According to ML-r2SCAN+rVV10, amorphous Hf88Ba12 oxynitride with 29% N (remark: a learned potential made the glass) has a density (d) of 9.11 g cm⁻³.
According to ML-r2SCAN+rVV10, amorphous Ge53Sb14Te14Se19 (remark: a learned potential made the glass) has a density (d) of 5.31 g cm⁻³.
According to ML-r2SCAN+rVV10, amorphous Nb-Si-Al-O-N (cation ratio Nb:Si:Al = 91:5:4, N/(N+O) = 0.06) (remark: a learned potential made the glass) has a density (d) of 4.17 g cm⁻³.
At the ML-r2SCAN+rVV10 level, amorphous Nb81Ba19 oxynitride with 6% N (remark: a learned potential made the glass) shows a density (d) of 4.68 g cm⁻³.
At the ML-r2SCAN+rVV10 level, amorphous Hf45Fe32Ni12La11 oxide (remark: a learned potential made the glass) shows a density (d) of 7.64 g cm⁻³.
According to ML-r2SCAN+rVV10, amorphous Si-Sr-O-N (cation ratio Si:Sr = 80:20, N/(N+O) = 0.5) (remark: a learned potential made the glass) has a density (d) of 3.15 g cm⁻³.
At the ML-r2SCAN+rVV10 level, amorphous Hf-Lu-Si-O-N (cation ratio Hf:Lu:Si = 90:5:5, N/(N+O) = 0.5) (remark: a learned potential made the glass) shows a density (d) of 9.82 g cm⁻³.
At the ML-r2SCAN+rVV10 level, amorphous SiPOx (Si:P = 90:10) (remark: a learned potential made the glass) shows a density (d) of 2.25 g cm⁻³.
According to ML-r2SCAN+rVV10, amorphous Si0.65Ca0.35Ox (remark: a learned potential made the glass) has a density (d) of 2.64 g cm⁻³.
At the ML-r2SCAN+rVV10 level, amorphous Sn0.51Al0.33Ga0.16Ox (remark: a learned potential made the glass) shows a density (d) of 5.54 g cm⁻³.
According to ML-r2SCAN+rVV10, amorphous Si-B-O-N (cation ratio Si:B = 81:19, N/(N+O) = 0.35) (remark: a learned potential made the glass) has a density (d) of 2.43 g cm⁻³.
According to ML-r2SCAN+rVV10, amorphous SrNbOx (Sr:Nb = 90:10) (remark: a learned potential made the glass) has a density (d) of 4.48 g cm⁻³.
According to ML-r2SCAN+rVV10, amorphous Hf-Sc-Zr-O-N (cation ratio Hf:Sc:Zr = 42:33:25, N/(N+O) = 0.29) (remark: a learned potential made the glass) has a density (d) of 6.96 g cm⁻³.
At the ML-r2SCAN+rVV10 level, amorphous Hf50K29Co21 oxide (remark: a learned potential made the glass) shows a density (d) of 6.84 g cm⁻³.
At the ML-r2SCAN+rVV10 level, amorphous Al-Sc-Zr-O-N (cation ratio Al:Sc:Zr = 76:21:3, N/(N+O) = 0.38) (remark: a learned potential made the glass) shows a density (d) of 3.33 g cm⁻³.
According to ML-r2SCAN+rVV10, amorphous Al0.42La0.41Hf0.17Ox (remark: a learned potential made the glass) has a density (d) of 5.76 g cm⁻³.
According to ML-r2SCAN+rVV10, amorphous Ge–Te–S (32 at.% Ge, 28 at.% Te and 40 at.% S) (remark: a learned potential made the glass) has a density (d) of 3.97 g cm⁻³.
At the ML-r2SCAN+rVV10 level, amorphous La0.54Nb0.46Ox (remark: a learned potential made the glass) shows a density (d) of 5.59 g cm⁻³.
According to ML-r2SCAN+rVV10, amorphous Ge12In7S81 (remark: a learned potential made the glass) has a density (d) of 2.63 g cm⁻³.
According to ML-r2SCAN+rVV10, amorphous Hf0.46Al0.34Ti0.13Ta0.07Ox (remark: a learned potential made the glass) has a density (d) of 6.95 g cm⁻³.
According to ML-r2SCAN+rVV10, amorphous Sn67Te14Zn10Ga9 oxide (remark: a learned potential made the glass) has a density (d) of 6.23 g cm⁻³.
According to ML-r2SCAN+rVV10, amorphous Sn–Ge–Te (8 at.% Sn, 18 at.% Ge and 74 at.% Te) (remark: a learned potential made the glass) has a density (d) of 5.62 g cm⁻³.
At the ML-r2SCAN+rVV10 level, amorphous Ge-Hf-O-N (cation ratio Ge:Hf = 87:13, N/(N+O) = 0.22) (remark: a learned potential made the glass) shows a density (d) of 4.92 g cm⁻³.
According to ML-r2SCAN+rVV10, amorphous Zn0.54Si0.26Mg0.2Ox (remark: a learned potential made the glass) has a density (d) of 4.08 g cm⁻³.